Predictions of a model fitted to DFT for possibly hypothetical materials:

[ML-r2SCAN meta-GGA] copper tantalum telluride (Cu₃TaTe₄) (Fmm2): electron effective mass m* = 0.94 m_e
[ML-r2SCAN meta-GGA] V3B2Sb3P8S29 (Cc): electron effective mass m* = 14.3 m_e
[ML-r2SCAN meta-GGA] LaLiCs₂F₆ (P2₁/c): electron effective mass m* = 6.4 m_e
[ML-r2SCAN+rVV10] BaSHI (P6₃mc): electron effective mass m* = 0.71 m_e
[ML-r2SCAN+rVV10] AsPH₁₄C₁₄S₃ (P2₁/c): electron effective mass m* = 4.4 m_e
[ML-r2SCAN+rVV10] SnGeO₂ (Pm): electron effective mass m* = 0.41 m_e
[ML-r2SCAN+rVV10] CsNaAuBi (P21/m): electron effective mass m* = 0.28 m_e
[ML-r2SCAN meta-GGA] BaLi₂SiSe₄ (I-42m): electron effective mass m* = 0.42 m_e
[ML-r2SCAN meta-GGA] Lu2Zn2O5 (I-42d): electron effective mass m* = 0.36 m_e
[ML-r2SCAN, without spin-orbit coupling] In₃Zn₂MgLi₃As₃P₃ (Pmm2): electron effective mass m* = 0.110 m_e
[ML-r2SCAN+rVV10] Li2SrBr4 (C2/m): electron effective mass m* = 0.42 m_e
[ML-r2SCAN+rVV10] Sn₂Pb₂RbCs₃ (Ibca): electron effective mass m* = 0.61 m_e
[ML-r2SCAN+rVV10] CrY₆Si₂S₁₄ (P1): electron effective mass m* = 3.7 m_e
[ML-HSE06 with spin-orbit coupling where it matters, over all directions] thallium bismuth selenide (TlBiSe₂) (R-3m), carriers: electrons: electron effective mass m* = 0.143 m_e
[ML-r2SCAN+rVV10] Na3InCl6 (P-31c): electron effective mass m* = 0.90 m_e
[ML-r2SCAN meta-GGA] HfH₂S (R3m): electron effective mass m* = 0.41 m_e